Machine-learning estimates, not calculations

Formula & Functional & Remark & Work of separation [J/m²] \\
\hline
cubic InP(100)/cubic BeS(110) interface & ML-estimated r²SCAN+rVV10 & - & 0.41 \\
cubic ZrMo$_2$(110)/monoclinic ScTaO$_4$(110) interface & ML-estimated r²SCAN+rVV10 & this method failed a lab check: work of separation & 2.46 \\
Fd-3m LaNi2(110) on C2/m Nb2Se(001) & ML-estimated r²SCAN+rVV10 & - & 2.02 \\
interface between Bi(0001) and GeO$_2$(101) (rutile type) & ML-estimated r²SCAN+rVV10 & this method failed a lab check: a work of adhesion's change between two substrates & 0.48 \\